Surrogate-model predictions

| Compound | Method | Remark | Work of separation [J/m²] |
|---|---|---|---|
| HoN (100) on a CaIn2P2 (0001) substrate | surrogate r2SCAN+rVV10 | - | 1.2 |
| LaS (100) on a Cu2O (110) substrate | surrogate r2SCAN+rVV10 | this method failed a lab check: work of separation | 1.89 |
| Fd-3m NdMg2(111) on C2/c ZnSiO3(100) | surrogate r2SCAN+rVV10 | this method failed a lab check: work of separation | 2.51 |
| BaAg5 (10-10) on a PdCoO2 (01-12) substrate | surrogate r2SCAN+rVV10 | - | 1.81 |
| Pbcn Mo2C(010) on Pm-3m YZn(100) | surrogate r2SCAN+rVV10 | - | 3.71 |
| CoPt (101) on a CaAgAs (0001) substrate | surrogate r2SCAN+rVV10 | this method failed a lab check: work of separation | 1.49 |
| ZrW2 (111) on an InSb (111)A substrate | surrogate r2SCAN+rVV10 | this method failed a lab check: work of separation | 3.21 |
| P6222 NbGe2(10-10) on Pm-3m CoAl(110) | surrogate r2SCAN+rVV10 | - | 3.31 |
| SrHg (100) on an Au (110) substrate | surrogate r2SCAN+rVV10 | - | 2.61 |
| Fm-3m HgPo(110) on Pnma GeS(100) | surrogate r2SCAN+rVV10 | this method failed a lab check: work of separation | 0.45 |
| FeNi3 (110) on a MnPt (110) substrate | surrogate r2SCAN+rVV10 | - | 3.92 |
| Cu2GeTe3 (010) on a Mo3B2 (100) substrate | surrogate r2SCAN+rVV10 | - | 2.52 |